monoclinic SeOF2 (P21/c, monoclinic)
functional: ML-r2SCAN+SOC
conduction-electron spin splitting: 0 meV

KRbH8I10 (Immm)
functional: ML-r2SCAN+SOC
conduction-electron spin splitting: 0 meV

trigonal HgMo2O6F2 (P-3, trigonal)
functional: ML-r2SCAN+SOC
conduction-electron spin splitting: 0 meV

orthorhombic LaZn3F9 (Cmcm, orthorhombic)
functional: ML-r2SCAN+SOC
conduction-electron spin splitting: 0 meV

monoclinic Ag2Cd2Te2S (C2/m, monoclinic)
functional: ML-r2SCAN+SOC
conduction-electron spin splitting: 0 meV

orthorhombic LaBi3O4Cl4 (Pmm2, orthorhombic)
functional: ML-r2SCAN+SOC
conduction-electron spin splitting: 61 meV

monoclinic Zn2CdRh6S12 (Cm, monoclinic)
functional: ML-r2SCAN+SOC
conduction-electron spin splitting: 0 meV

CH2N5Na (Pc)
functional: ML-r2SCAN+SOC
conduction-electron spin splitting: 0 meV

triclinic Be14H30Se4O10 (P-1, triclinic)
functional: ML-r2SCAN+SOC
conduction-electron spin splitting: 0 meV

triclinic SnH13C15N6ClO5 (P1, triclinic)
functional: ML-r2SCAN+SOC
conduction-electron spin splitting: 0 meV

tetragonal K2InGaTe4 (I-4, tetragonal)
functional: ML-r2SCAN+SOC
conduction-electron spin splitting: 0 meV

orthorhombic Rb2GeP2 (Ibam, orthorhombic)
functional: ML-r2SCAN+SOC
conduction-electron spin splitting: 0 meV